## hexagonal Sn3RuBi5 [P63/mcm, no. 193]
ML-r²SCAN results
rms Fermi velocity ⟨v_F²⟩^(1/2): 4.7 ×10⁵ m/s